Surrogate-model predictions

GaAs (gallium arsenide), nitrogen-iron pair (N<sub>As</sub>–Fe<sub>i</sub>)
functional: ML-HSE
E<sub>b</sub> (positive means attraction) for neutral pair from neutral constituents: 0.16 eV

InGaZnO<sub>4</sub> (IGZO) in P2/m, lanthanum-tellurium pair (La<sub>Ga</sub>–Te<sub>O</sub>), an ordered alloy
functional: estimated HSE
E<sub>b</sub> (positive means attraction) for E<sub>F</sub> at midgap: 0.28 eV

monoclinic zirconium dioxide in P2<sub>1</sub>/c, aluminum-oxygen pair (Al<sub>Zr</sub>–O<sub>i</sub>)
functional: surrogate HSE
E<sub>b</sub> (positive means attraction) for (Al<sub>Zr</sub>-O<sub>i</sub>)<sup>×</sup> formed from Al<sub>Zr</sub>′ + O<sub>i</sub><sup>•</sup>: 1.13 eV

rutile germania in P4<sub>2</sub>/mnm, hafnium incorporated on the germanium sublattice complexed with vanadium at an interstitial site
functional: estimated HSE
E<sub>b</sub> (positive means attraction) for (Hf<sub>Ge</sub>-vanadium<sub>i</sub>)<sup>•</sup> formed from Hf<sub>Ge</sub><sup>×</sup> + vanadium<sub>i</sub><sup>•</sup>: 0.33 eV

C in Fd-3m, Si on C's site next to Sn on C's site
functional: surrogate HSE
E<sub>b</sub> (positive means attraction) for (Si<sub>C</sub>-Sn<sub>C</sub>)<sup>•</sup> formed from Si<sub>C</sub><sup>×</sup> + Sn<sub>C</sub><sup>×</sup> + h⁺: -2 eV

4H-SiC in P63mc, Si on C's site next to interstitial Na
functional: estimated HSE
E<sub>b</sub> (positive means attraction) for neutral pair from neutral constituents: 0.27 eV

hexagonal La2O3 in P-3m1, C on La's site next to Ga on La's site
functional: surrogate HSE
E<sub>b</sub> (positive means attraction) for (C<sub>La</sub>-Ga<sub>La</sub>)′′′′′′′ formed from C<sub>La</sub>′′′′′ + Ga<sub>La</sub>′′: -0.26 eV

HfO<sub>2</sub> (hafnia) in Pca2<sub>1</sub>, strontium-tungsten pair (Sr<sub>Hf</sub>–W<sub>Hf</sub>)
functional: surrogate HSE
E<sub>b</sub> (positive means attraction) for (Sr<sub>Hf</sub>-W<sub>Hf</sub>)′′′′′′′′ formed from Sr<sub>Hf</sub>′′ + W<sub>Hf</sub>′′′′′′: -1.16 eV